Machine-learning estimates, not calculations

With ML-predicted r2SCAN+rVV10, we obtain for the Nb3Au(110)/tetragonal PbTiO3(100) interface (remark: this method failed a lab check: work of separation) a work of separation (WoS) of 2.72 J/m^2.
With ML-predicted r2SCAN+rVV10, we obtain for Pm-3m ZrIr3(110) on Fm-3m Co2MnSi(110) a work of separation (WoS) of 5.12 J/m^2.
With ML-predicted r2SCAN+rVV10, we obtain for the Si3Ge(110) [diamond structure (100)]/IrP3(100) interface a work of separation (WoS) of 2.24 J/m^2.
Calculations on the ScGe2(010)/RbCaF3(110) interface with ML-predicted r2SCAN+rVV10 (remark: this method failed a lab check: work of separation) yield a work of separation (WoS) of 1.03 J/m^2.
Calculations on the Bi(0001)/TbMg(110) interface with ML-predicted r2SCAN+rVV10 yield a work of separation (WoS) of 1.44 J/m^2.
With ML-predicted r2SCAN+rVV10, we obtain for the TaRu(101)/Sr2Nb5O9(001) interface a work of separation (WoS) of 2.13 J/m^2.
Calculations on P4/mmm TiAl(110) on Fm-3m CdF2(110) with ML-predicted r2SCAN+rVV10 (remark: this method failed a lab check: work of separation) yield a work of separation (WoS) of 1.8 J/m^2.
With ML-predicted r2SCAN+rVV10, we obtain for the Zn2SnO4(001) [spinel (100)]/BaZrO3(100) interface a work of separation (WoS) of 1.91 J/m^2.